# Approximate values from a learned model for known or invented materials (not calculations)

Formula & Space group & Case & Theory & Remark & Result \\
\hline
CaInSn₂ & P4/mmm, tetragonal & - & ML-DFT (r2SCAN) & - & bulk modulus 45.8 GPa \\
LaPt₅ & P6/mmm, hexagonal & La–Pt exchange defect, charge: 0 & ML-DFT (r2SCAN) & - & energy to exchange two nearby atoms 5.07 eV \\
Cs₈K₄Y₃ScBr₂₄ & R3̄m, rhombohedral & - & ML-r²SCAN+rVV10 & - & mean electron effective mass 13.2 m_e \\
TlIn₅S₆ & P2₁/m, monoclinic & Ce_{In} center & ML-DD-RSH-CAM & further charges may be stable & transition level above valence band (+1/0) 0.91 eV \\